Estimates, from a fitted model

# ML-estimated work function [eV]; ML-estimated Young's modulus [GPa]; ML-estimated total thermal conductivity [W/(m K)]; ML-estimated bulk modulus B [GPa]
PbS0.0984O1.8696 5.71, 67, 1.7, 80
N2B29 5.04, 426, 41, 198
La0.5Eu0.5B6 2.87, 270, 15, 163
BiAsS4 5.02, 38.2, 1.1, 28.6
Ni0.782Br0.068V2Se4 5.02, 90, 2.2, 77
PtSeS 5.17, 78, 15, 49.6
AlSe 5.36, 45.1, 14, 30.1
Nd0.04La0.96B6 2.83, 292, 100, 173